# Output of a DFT surrogate for known or invented materials

With ML-r2SCAN meta-GGA, we obtain for Mn5Ga3 [R-3m] a sunlight absorbed by an opaque piece of 44 %.
With ML-r2SCAN meta-GGA, we obtain for Zr$_2$PtZn [Amm2, No. 38] a sunlight absorbed by an opaque piece of 41 %.
Calculations on LuMg$_2$ [P6$_3$/mmc, No. 194] with ML-r2SCAN meta-GGA yield a sunlight absorbed by an opaque piece of 33 %.
With ML-r2SCAN+rVV10, we obtain for LaSc$_9$ZnIn$_2$Cu$_6$ [Pmm2, No. 25] a sunlight absorbed by an opaque piece of 45 %.